Crystal; Space group; Case; Method; Remark; Defect formation energy E^f for a mid-gap Fermi level [eV]
tetragonal strontium zinc sulfide SrZn3S4; P-4m2, No. 115; S_Sr, growth conditions giving the lowest defect formation energy; ML-r2SCAN+rVV10 with HSE06 band edges; further charges may be stable; 1.22
SiC; P3m1; Al on Si's site, in the growth that favours it most; ML-r2SCAN with HSE06 band edges; further charges may be stable; 0.71
triclinic calcium metagermanate; P-1, No. 2; Sb_Ge, growth conditions giving the lowest defect formation energy; ML-r2SCAN with HSE06 band edges; further charges may be stable; 0.99
LiTaO3; R3c; W on Ta's site, in the growth that favours it most; ML-r2SCAN with HSE06 band edges; further charges may be stable; -0.69
ThPI; P4/nmm; Nd on Th's site, in the growth that favours it most; ML-r2SCAN+rVV10 with HSE06 band edges; further charges may be stable; 0.60
tetragonal silver zinc gallium sulfide AgZn2GaS4; I-4, No. 82; Ga_Ag, growth conditions giving the lowest defect formation energy; ML-r2SCAN with HSE06 band edges; further charges may be stable; 1.07
rhombohedral Bi6TeO12; R-3, No. 148; N_O, growth conditions giving the lowest defect formation energy; ML-r2SCAN+rVV10 with HSE06 band edges; further charges may be stable; 3.13
trigonal ScAgP2S6; P-31c, No. 163; Br_S, growth conditions giving the lowest defect formation energy; ML-r2SCAN+rVV10 with HSE06 band edges; further charges may be stable; 1.52
monoclinic ordered ZnSnAs1.5P0.5; C2, No. 5; Al_Sn, growth conditions giving the lowest defect formation energy; ML-r2SCAN+rVV10 with HSE06 band edges; further charges may be stable; 0.17
SrIn2P2; Cc; P vacancy, in the growth that favours it most; ML-r2SCAN+rVV10 with HSE06 band edges; further charges may be stable; 1.51
BeSiAsP; Cc; Ag on Be's site, in the growth that favours it most; ML-r2SCAN with HSE06 band edges; further charges may be stable; 1.23
CaZrS3; Pnma; Ni on Zr's site, in the growth that favours it most; ML-r2SCAN with HSE06 band edges; further charges may be stable; 1.56